Q: What does ML-HSE06 hybrid DFT give for Ni<sub>9</sub>Se<sub>8</sub> [Pmc2<sub>1</sub>]?
A: The predicted band gap E<sub>g</sub> is 0.00 eV.

Task: estimate the ML-HSE06 hybrid DFT result for CdHg<sub>2</sub>Se<sub>3</sub> [Imm2].
Answer: predicted band gap E<sub>g</sub> 0.27 eV

Task: estimate the ML-DD-RSH-CAM with spin-orbit coupling result for Cu<sub>2</sub>ZnSiOSe<sub>3</sub> [Cm].
Answer: predicted band gap E<sub>g</sub> 1.89 eV

Q: What does ML-GW (G₀W₀@r2SCAN) give for W<sub>3</sub>MoS<sub>8</sub> [P-6m2]?
A: The predicted band gap E<sub>g</sub> is 1.41 eV.

Q: What does ML-HSE06 hybrid DFT give for calcium azide [Fddd]?
A: The predicted band gap E<sub>g</sub> is 4.77 eV.

Q: What does ML-HSE06 hybrid DFT give for Li3Pt [P-6m2]?
A: The predicted band gap E<sub>g</sub> is 0.00 eV.

Task: estimate the ML-HSE06 hybrid DFT result for SrNiGe [P2<sub>1</sub>3].
Answer: predicted band gap E<sub>g</sub> 0.00 eV

Task: estimate the ML-HSE06 hybrid DFT result for Ca<sub>2</sub>YAlTe<sub>5</sub> [Cmc2<sub>1</sub>].
Answer: predicted band gap E<sub>g</sub> 1.70 eV

Task: estimate the ML-DD-RSH-CAM with spin-orbit coupling result for Ba2CaBN3 [P4/mmm].
Answer: predicted band gap E<sub>g</sub> 1.95 eV

Task: estimate the ML-DD-r2SCANH with spin-orbit coupling result for Li2CuSbS4 [I-4].
Answer: predicted band gap E<sub>g</sub> 2.35 eV

Q: What does ML-HSE06 hybrid DFT give for Sr<sub>6</sub>Ca<sub>2</sub>Mn<sub>3</sub>Fe<sub>3</sub>O<sub>19</sub> [R3m]?
A: The predicted band gap E<sub>g</sub> is 0.15 eV.

Q: What does ML-HSE06 hybrid DFT give for Hg<sub>3</sub>CeO<sub>2</sub>Br<sub>6</sub> [Cmmm]?
A: The predicted band gap E<sub>g</sub> is 2.15 eV.